crystal  symmetry  theory  remark  highest-frequency Γ mode without LO–TO splitting [1/cm]
Ba<sub>3</sub>SiAs<sub>4</sub>  Pnma  ML-r²SCAN  without LO-TO splitting  409
CeTiO3Cl  C2/m  ML-r2SCAN+U  without LO-TO splitting  741
copper vanadium tin selenide (Cu<sub>3</sub>VSn<sub>2</sub>Se<sub>2</sub>)  Cmm2  ML-r²SCAN  without LO-TO splitting  281
Mn-Zn-Pd compound MnZnPd<sub>4</sub>  C2  ML-HSEsol  without LO-TO splitting  234
gallium aluminum oxide (GaAl<sub>7</sub>O<sub>12</sub>)  R-3  ML-r²SCAN  without LO-TO splitting  804
BiAlGeO5  Pbam  ML-r2SCAN+U  without LO-TO splitting  799
Ba3Se2O  Immm  ML-r2SCAN+rVV10  without LO-TO splitting  274
strontium technetium oxide (SrTcO<sub>3</sub>)  Pnma  ML-r2SCAN+U  without LO-TO splitting  769
Cd2InBiAs2S2  P1  ML-r2SCAN+rVV10  without LO-TO splitting  289
tin antimonide (Sn<sub>5</sub>Sb<sub>6</sub>)  P4/nmm  ML-r²SCAN  without LO-TO splitting  155
Ba6ScHg3Bi2S15  P-1  ML-r2SCAN+rVV10  without LO-TO splitting  388
zirconium titanium niobium antimonide (Zr<sub>5</sub>Ti<sub>5</sub>Nb<sub>2</sub>Sb<sub>4</sub>)  P2<sub>1</sub>/m  ML-r²SCAN  without LO-TO splitting  288
Ca<sub>4</sub>La<sub>4</sub>Tl<sub>4</sub>Te<sub>7</sub>Se<sub>4</sub>S  Cmcm  ML-r2SCAN+rVV10  without LO-TO splitting  247
potassium lithium scandium fluoride (K<sub>2</sub>LiScF<sub>6</sub>)  P-1  ML-r²SCAN  without LO-TO splitting  552
niobium vanadium silicide (Nb<sub>4</sub>VSi<sub>3</sub>)  I4/mcm  ML-r²SCAN  without LO-TO splitting  454
rhombohedral B<sub>13</sub>N<sub>2</sub>  -  ML-r²SCAN  without LO-TO splitting  1254